# Learned estimates of DFT results for known or invented materials

compound & symmetry & method & effective mass of electrons [m₀] \\
\hline
monoclinic Ca$_2$GdWO$_6$ & C2/m, #12 & ML-r²SCAN+U & 1.1 \\
rhombohedral ZnGaNS & R3m, #160 & ML-HSE06 with spin-orbit coupling where it matters, over all directions & 0.20 \\
Ge23H16O & P-1 & ML-r²SCAN+rVV10 & 0.4 \\
tetragonal Nd$_5$As$_2$O$_{10}$F & I4/mmm, #139 & ML-r²SCAN & 0.9 \\
monoclinic SnO(SeO$_4$) & C2/c, #15 & ML-HSE06 with spin-orbit coupling where it matters, over all directions & 0.4 \\
K2TlYCl6 & R3 & ML-r²SCAN+rVV10 & 2.0 \\
monoclinic CaMg$_{15}$Ti$_2$FeO$_{20}$ & Cc, #9 & ML-r²SCAN+U & 7 \\
orthorhombic Cs8LiAsS4F6 & Pmc21, orthorhombic & ML-r²SCAN+rVV10 & 1.9 \\
CuU3O10 & P-1 & ML-r²SCAN & 12 \\
monoclinic BiMgS$_2$Cl & C2/m, #12 & ML-r²SCAN+rVV10 & 0.5 \\
monoclinic Rb$_4$ZrMo$_4$O$_{16}$ & C2/c, #15 & ML-r²SCAN & 7 \\
monoclinic RhY3SeS5 & #15 & ML-r²SCAN+rVV10 & 0.7 \\
NaTlSc2S4 & P-6m2 & ML-r²SCAN & 1.0 \\
AgZnCaAlS4 & P21/c & ML-r²SCAN, without spin-orbit coupling, over all directions & 0.3 \\
NbO(VO4) & Pnma & ML-r²SCAN & 0.8 \\
hexagonal molybdenum difluoride dioxide (MoO$_2$F$_2$) & P6$_3$, #173 & ML-r²SCAN+rVV10 & 3 \\